Properties predicted by machine learning for known or invented materials (not simulated directly).

Q: What does an ML model of a dielectric-dependent hybrid + SOC give for the interface of K0.5Ag0.5TaO3 with La0.5Y0.5Ga0.5Sc0.5O3 on a (001) SrZr0.75Sn0.25O3 substrate (remark: this method failed a lab check)?
A: The ΔEc (La0.5Y0.5Ga0.5Sc0.5O3 relative to K0.5Ag0.5TaO3) is 2.56 eV.

Q: What does an ML model of a dielectric-dependent hybrid + SOC give for the interface of LaInO3 with LaAl0.25Lu0.75O3 on a (001) YLuO3 substrate (remark: this method failed a lab check)?
A: The ΔEc (LaAl0.25Lu0.75O3 relative to LaInO3) is 1.81 eV.

Q: What does an ML model of a dielectric-dependent hybrid + SOC give for the interface of Sr0.5Pb0.5Hf0.75Ge0.25O3 with SrZrO3 on a (001) PbZr0.25Sn0.75O3 substrate (remark: this method failed a lab check)?
A: The ΔEc (SrZrO3 relative to Sr0.5Pb0.5Hf0.75Ge0.25O3) is 0.38 eV.

Q: What does an ML model of a dielectric-dependent hybrid + SOC give for the interface of Ba0.5Pb0.5Ti0.5Ge0.5O3 with SrZr0.5Ge0.5O3 on a (001) LaAl0.5Y0.5O3 substrate (remark: this method failed a lab check)?
A: The ΔEc (SrZr0.5Ge0.5O3 relative to Ba0.5Pb0.5Ti0.5Ge0.5O3) is 2.04 eV.

Q: What does an ML model of a dielectric-dependent hybrid + SOC give for the interface of β-Al0.5Ga1.5O3 with β-Al0.25In0.25Ga1.5O3 on a (010) β-Sc0.75Ga1.25O3 substrate (remark: this method failed a lab check)?
A: The ΔEc (β-Al0.25In0.25Ga1.5O3 relative to β-Al0.5Ga1.5O3) is -0.51 eV.

Q: What does an ML model of a dielectric-dependent hybrid + SOC give for the interface of BiSc0.5In0.5O3 with BiScO3 on a (001) CaZrO3 substrate (remark: this method failed a lab check)?
A: The ΔEc (BiScO3 relative to BiSc0.5In0.5O3) is -0.05 eV.

Task: estimate the ML model of a dielectric-dependent hybrid + SOC result for the interface of β-Al1.25In0.25Ga0.5O3 with β-Al0.5Ga1.5O3 on a (010) β-AlGaO3 substrate (remark: this method failed a lab check).
Answer: ΔEc (β-Al0.5Ga1.5O3 relative to β-Al1.25In0.25Ga0.5O3) -0.22 eV

Q: What does an ML model of a dielectric-dependent hybrid + SOC give for the interface of PbTiO3 with LaGaO3 on a (001) Ba0.5Sr0.5TiO3 substrate (remark: this method failed a lab check)?
A: The ΔEc (LaGaO3 relative to PbTiO3) is 2.05 eV.

Q: What does an ML model of a dielectric-dependent hybrid + SOC give for the interface of Ba0.5Sr0.5Zr0.5Ti0.5O3 with LaScO3 on a (001) Ba0.5Sr0.5TiO3 substrate (remark: this method failed a lab check)?
A: The ΔEc (LaScO3 relative to Ba0.5Sr0.5Zr0.5Ti0.5O3) is 2.06 eV.

Q: What does an ML model of a dielectric-dependent hybrid + SOC give for the interface of β-Al1.5Ga0.5O3 with β-AlGaO3 on a (001) β-Al0.5Ga1.5O3 substrate (remark: this method failed a lab check)?
A: The ΔEc (β-AlGaO3 relative to β-Al1.5Ga0.5O3) is -0.39 eV.

Q: What does an ML model of a dielectric-dependent hybrid + SOC give for the interface of β-Al0.75Ga1.25O3 with β-Al1.25In0.5Ga0.25O3 on a (−201) β-AlGaO3 substrate (remark: this method failed a lab check)?
A: The ΔEc (β-Al1.25In0.5Ga0.25O3 relative to β-Al0.75Ga1.25O3) is -0.08 eV.

Q: What does an ML model of a dielectric-dependent hybrid + SOC give for the interface of PbZr0.25Ti0.75O3 with LaAl0.25Ga0.75O3 on a (001) KTaO3 substrate (remark: this method failed a lab check)?
A: The ΔEc (LaAl0.25Ga0.75O3 relative to PbZr0.25Ti0.75O3) is 2.15 eV.

Q: What does an ML model of a dielectric-dependent hybrid + SOC give for the interface of β-Lu2O3 with β-Al1.25In0.5Ga0.25O3 on a (001) β-In0.5Ga1.5O3 substrate (remark: this method failed a lab check)?
A: The ΔEc (β-Al1.25In0.5Ga0.25O3 relative to β-Lu2O3) is -1.42 eV.

Q: What does an ML model of a dielectric-dependent hybrid + SOC give for PbGeO3/BiScO3 on NaNbO3(001) (remark: this method failed a lab check)?
A: The ΔEc (BiScO3 relative to PbGeO3) is 2.70 eV.

Q: What does an ML model of a dielectric-dependent hybrid + SOC give for SrSnO3/La0.5Y0.5Ga0.25Sc0.75O3 on AgTaO3(001) (remark: this method failed a lab check)?
A: The ΔEc (La0.5Y0.5Ga0.25Sc0.75O3 relative to SrSnO3) is 2.67 eV.

Task: estimate the ML model of a dielectric-dependent hybrid + SOC result for BiGaO3/PbHf0.5Ge0.5O3 on SrSnO3(001) (remark: this method failed a lab check).
Answer: ΔEc (PbHf0.5Ge0.5O3 relative to BiGaO3) 0.33 eV

Task: estimate the ML model of a dielectric-dependent hybrid + SOC result for the interface of Ca0.5Pb0.5TiO3 with Ba0.5Pb0.5Zr0.75Ti0.25O3 on a (001) LSAT substrate (remark: this method failed a lab check).
Answer: ΔEc (Ba0.5Pb0.5Zr0.75Ti0.25O3 relative to Ca0.5Pb0.5TiO3) 0.51 eV

Task: estimate the ML model of a dielectric-dependent hybrid + SOC result for NaNbO3/SrHf0.75Sn0.25O3 on LaScO3(001) (remark: this method failed a lab check).
Answer: ΔEc (SrHf0.75Sn0.25O3 relative to NaNbO3) 2.96 eV

Q: What does an ML model of a dielectric-dependent hybrid + SOC give for SrZrO3/Ba0.5Sr0.5TiO3 on PbHfO3(001) (remark: this method failed a lab check)?
A: The ΔEc (Ba0.5Sr0.5TiO3 relative to SrZrO3) is -1.90 eV.

Task: estimate the ML model of a dielectric-dependent hybrid + SOC result for PbHfO3/Ca0.5Pb0.5ZrO3 on KTaO3(001) (remark: this method failed a lab check).
Answer: ΔEc (Ca0.5Pb0.5ZrO3 relative to PbHfO3) 1.74 eV

Q: What does an ML model of a dielectric-dependent hybrid + SOC give for the interface of Sr0.5Pb0.5HfO3 with CaHf0.5Sn0.5O3 on a (001) SrSn0.5Ti0.5O3 substrate (remark: this method failed a lab check)?
A: The ΔEc (CaHf0.5Sn0.5O3 relative to Sr0.5Pb0.5HfO3) is 1.33 eV.

Task: estimate the ML model of a dielectric-dependent hybrid + SOC result for the interface of Ba0.5Sr0.5ZrO3 with BiScO3 on a (001) Ba0.5Pb0.5SnO3 substrate (remark: this method failed a lab check).
Answer: ΔEc (BiScO3 relative to Ba0.5Sr0.5ZrO3) -0.94 eV

Task: estimate the ML model of a dielectric-dependent hybrid + SOC result for the interface of β-In0.5Ga1.5O3 with β-Al1.25In0.25Ga0.5O3 on a (010) β-Ga2O3 substrate (remark: this method failed a lab check).
Answer: ΔEc (β-Al1.25In0.25Ga0.5O3 relative to β-In0.5Ga1.5O3) 1.26 eV

Q: What does an ML model of a dielectric-dependent hybrid + SOC give for the interface of PbHfO3 with SrZr0.5Sn0.5O3 on a (001) SrTiO3 substrate (remark: this method failed a lab check)?
A: The ΔEc (SrZr0.5Sn0.5O3 relative to PbHfO3) is 2.30 eV.

Q: What does an ML model of a dielectric-dependent hybrid + SOC give for the interface of LaGaO3 with La0.5Y0.5AlO3 on a (001) La0.5Y0.5AlO3 substrate (remark: this method failed a lab check)?
A: The ΔEc (La0.5Y0.5AlO3 relative to LaGaO3) is 0.94 eV.

Q: What does an ML model of a dielectric-dependent hybrid + SOC give for the interface of LaInO3 with BaSn0.25Ti0.75O3 on a (001) PbSnO3 substrate (remark: this method failed a lab check)?
A: The ΔEc (BaSn0.25Ti0.75O3 relative to LaInO3) is -1.57 eV.

Q: What does an ML model of a dielectric-dependent hybrid + SOC give for the interface of Ca0.5Pb0.5Zr0.5Hf0.5O3 with La0.5Y0.5LuO3 on a (001) BiAl0.5Lu0.5O3 substrate (remark: this method failed a lab check)?
A: The ΔEc (La0.5Y0.5LuO3 relative to Ca0.5Pb0.5Zr0.5Hf0.5O3) is 1.57 eV.

Task: estimate the ML model of a dielectric-dependent hybrid + SOC result for the interface of KNbO3 with PbSnO3 on a (001) Sr0.5Pb0.5Hf0.25Ti0.75O3 substrate (remark: this method failed a lab check).
Answer: ΔEc (PbSnO3 relative to KNbO3) 0.72 eV

Task: estimate the ML model of a dielectric-dependent hybrid + SOC result for the interface of NaNbO3 with PbTi0.25Ge0.75O3 on a (001) LaScO3 substrate (remark: this method failed a lab check).
Answer: ΔEc (PbTi0.25Ge0.75O3 relative to NaNbO3) 0.13 eV

Q: What does an ML model of a dielectric-dependent hybrid + SOC give for PbZr0.5Ti0.5O3/Ba0.5Sr0.5TiO3 on SrTiO3(001) (remark: this method failed a lab check)?
A: The ΔEc (Ba0.5Sr0.5TiO3 relative to PbZr0.5Ti0.5O3) is -0.54 eV.

Task: estimate the ML model of a dielectric-dependent hybrid + SOC result for the interface of PbSnO3 with CaZr0.5Ge0.5O3 on a (001) YInO3 substrate (remark: this method failed a lab check).
Answer: ΔEc (CaZr0.5Ge0.5O3 relative to PbSnO3) 2.20 eV

Q: What does an ML model of a dielectric-dependent hybrid + SOC give for the interface of β-AlIn0.5Ga0.5O3 with β-Al0.25In0.5Ga1.25O3 on a (001) β-Al1.25Ga0.75O3 substrate (remark: this method failed a lab check)?
A: The ΔEc (β-Al0.25In0.5Ga1.25O3 relative to β-AlIn0.5Ga0.5O3) is -0.30 eV.